Machine-learning estimates, not calculations

| Compound | Space group | System | Functional | Result |
|---|---|---|---|---|
| monoclinic HfO2 | P2_1/c | nearest-neighbor Zr_Hf–Nb_Hf pair | ML-predicted HSE | binding energy for Fermi level at the host's own trapped hole's level (energy released on pairing) 0 eV |
| 4H-SiC | - | nearest-neighbor Zn_Si–B_C pair | ML-HSE | binding energy for neutral defects (energy released on pairing) 1.46 eV |